Approximate values from a learned model (not first-principles results).

| Crystal | Space group | Method | Predicted energy gap [eV] |
|---|---|---|---|
| LaFeCd₃ | P2₁/m, #11 | ML-r²SCAN | 0.0 |
| ScMg4Al3B16 | P6/mmm | ML-r²SCAN | 0.0 |